# ML estimates for real and hypothetical materials (not calculations)

| compound | symmetry | functional | energy distance to the next-lowest conduction band with the same spin orientation [eV] |
|---|---|---|---|
| calcium manganese niobium oxide Ca2MnNb2O8 | C2/c | ML-r2SCAN+U | 0.00 |
| TlPuHBr3Cl3 | P-1 | ML-r2SCAN+rVV10 | 0.04 |
| Sr3NiNb2O9 | P-3m1 | ML-r2SCAN+U | 0.09 |
| NdAsUO6 | P-31c | ML-r2SCAN+U | 0.01 |
| Li4NiSi2S7 | C2 | ML-r²SCAN | 0.25 |
| MoO9HS2 | P2_1/c | ML-r2SCAN+U+rVV10 | 0.00 |
| CrGeSbO6 | P4_2nm | ML-r2SCAN+U | 0.51 |
| zinc manganese oxide ZnMn4O8 | C2 | ML-r2SCAN+U | 0.23 |
| copper potassium molybdenum chloride Cu2KMoCl6 | Fm-3m | ML-r2SCAN+U+rVV10 | 0.25 |
| yttrium erbium iron fluoride YErFe2F12 | P2_1 | ML-r2SCAN+U | 0.01 |
| CePbF6 | P-6 | ML-r2SCAN+U | 0.01 |
| potassium cerium neptunium sulfide K3Ce3NpS8 | R-3m | ML-r2SCAN+rVV10 | 0.02 |
| Ru2Fe3Cr(VO4)6 | R3 | ML-r2SCAN+U | 0.03 |
| potassium nickel cobalt fluoride KNiCoF6 | P312 | ML-r2SCAN+U | 0.02 |
| V5Mn6H3O18 | Pnma | ML-r2SCAN+U | 0.00 |
| NiGaF5 | I-42d | ML-r2SCAN+U | 0.09 |
| titanium cobalt oxide Ti2Co3O8 | P6_3mc | ML-r2SCAN+U | 0.01 |
| zinc vanadium fluoride Zn2VF6 | Ccce | ML-r2SCAN+U | 1.89 |
| strontium nickel ruthenium oxide Sr3NiRu2O9 | P-3m1 | ML-r2SCAN+U | 0.01 |
| KTl2OsCl8 | P2/m | ML-r2SCAN+rVV10 | 0.10 |
| barium plutonium oxide Ba3PuO6 | P2_1/c | ML-r2SCAN+U | 0.00 |
| CuCoPu2I2Cl2 | P6_3mc | ML-r2SCAN+rVV10 | 0.01 |
| IrGa2In4VO12 | R3 | ML-r2SCAN+U | 0.92 |
| iron indium zirconium oxide FeInZrO6 | P-31c | ML-r2SCAN+U | 0.01 |
| MnGa2I2Cl6 | C2/m | ML-r2SCAN+U+rVV10 | 0.31 |
| Li2Ni6O7 | R-3m | ML-r2SCAN+U | 0.07 |
| Rb6La4HfMnS12 | P21 | ML-r2SCAN+rVV10 | 0.03 |
| CuC(NbO4)(OH) | P-1 | ML-r2SCAN+U | 0.13 |
| calcium cobalt fluoride CaCo7F16 | R-3m | ML-r2SCAN+U | 0.02 |
| silver tantalum iridium oxide AgTaIrO6 | P-31c | ML-r²SCAN | 0.01 |
| CuAu3Cl9 | C2221 | ML-r²SCAN | 0.03 |
| Cs3CeF6 | P-1 | ML-r²SCAN | 0.42 |